AuBr(001) (P4_2/ncm)/CuGaSe2(110) (I-42d); ML-r²SCAN+rVV10 with HSE06 band edges; valence offset (film less substrate): -0.2 eV
Ba2HfS4(001) (I4/mmm)/Cu2ZnSnS4(100) (I-4), coincidence cell 2; ML-r²SCAN+rVV10 with HSE06 band edges; valence offset (film less substrate): -0.1 eV
ZnSe(110) (F-43m)/InGaP2(001) (P-4m2) [zincblende (100)]; ML-r²SCAN+rVV10 with HSE06 band edges; valence offset (film less substrate): -0.5 eV
F-43m BeSe(110) on Ima2 Ca2Ga2O5(010); ML-r²SCAN+rVV10 with HSE06 band edges; valence offset (film less substrate): 1.9 eV
CuInO2(01-12) (R-3m)/CdZnTe2(100) (P-4m2) [zincblende (110)]; ML-r²SCAN+rVV10 with HSE06 band edges; valence offset (film less substrate): -0.6 eV
Al2O3(100) (C2/m)/Zn3Mo2O9(001) (P2_1/m), coincidence cell 3; ML-r²SCAN+rVV10 with HSE06 band edges; valence offset (film less substrate): -0.3 eV
Cc Cu2GeS3(010) on Fm-3m NaCl(110); ML-r²SCAN+rVV10 with HSE06 band edges; valence offset (film less substrate): 3.4 eV
CsF(100) (Fm-3m)/NbBO4(110) (I4_1/amd); ML-r²SCAN+rVV10 with HSE06 band edges; valence offset (film less substrate): 0.9 eV
Ba2NF(10-14) (R-3m)/SrZn2P2(0001) (P-3m1); ML-r²SCAN+rVV10 with HSE06 band edges; valence offset (film less substrate): -0.5 eV
Ag2BaSnSe4(100) (I222)/CdP2(100) (Pna2_1); ML-r²SCAN+rVV10 with HSE06 band edges; valence offset (film less substrate): 0.6 eV
NaF(100) (Fm-3m)/PrBr3(11-20) (P6_3/m); ML-r²SCAN+rVV10 with HSE06 band edges (remark: 4f levels left out); valence offset (film less substrate): -0.6 eV
Ba2MgWO6(110) (Fm-3m)/SrAu2O4(100) (I4_1/a); ML-r²SCAN+rVV10 with HSE06 band edges; valence offset (film less substrate): -0.6 eV
Mg3Sb2(0001) (P-3m1)/Te3SeO8(001) (P-1); ML-r²SCAN+rVV10 with HSE06 band edges; valence offset (film less substrate): 3.6 eV
Cd2GeAs4(001) (Pnma)/Ca3VN3(001) (Cmcm); ML-r²SCAN+rVV10 with HSE06 band edges; valence offset (film less substrate): 0.6 eV
IrAs3(100) (Im-3)/Ba3GeO(010) (Pnma); ML-r²SCAN+rVV10 with HSE06 band edges; valence offset (film less substrate): 0.4 eV
KBr(100) (Fm-3m)/KI(100) (Fm-3m); ML-r²SCAN+rVV10 with HSE06 band edges; valence offset (film less substrate): -0.8 eV
Ge2As2Te5(0001) (P-3m1)/Te(10-10) (P3_121); ML-r²SCAN+rVV10 with HSE06 band edges; valence offset (film less substrate): -0.1 eV
K2PtCl4(001) (P4/mmm)/K2PdCl4(001) (P4/mmm); ML-r²SCAN+rVV10 with HSE06 band edges; valence offset (film less substrate): 0.4 eV
CaMoO4(101) (I4_1/a)/CaZn2As2(10-11) (P-3m1); ML-r²SCAN+rVV10 with HSE06 band edges; valence offset (film less substrate): -4.5 eV
Gd3BiO3(100) (C2/m)/Mg2Ge(111) (Fm-3m); ML-r²SCAN+rVV10 with HSE06 band edges (remark: 4f levels left out); valence offset (film less substrate): 0.8 eV
P3121 BeF2(10-10) on I-42d CuInSe2(110), fit 2; ML-r²SCAN+rVV10 with HSE06 band edges; valence offset (film less substrate): -6.2 eV
NaCl(100) (Fm-3m)/CsBr(110) (Pm-3m); ML-r²SCAN+rVV10 with HSE06 band edges; valence offset (film less substrate): -1.1 eV
InSe(0001) (R3m)/HfSiO4(100) (I4_1/amd); ML-r²SCAN+rVV10 with HSE06 band edges; valence offset (film less substrate): 3.4 eV
Pnma MoO3(100) on I-42d CdSiAs2(101); ML-r²SCAN+rVV10 with HSE06 band edges; valence offset (film less substrate): -2.7 eV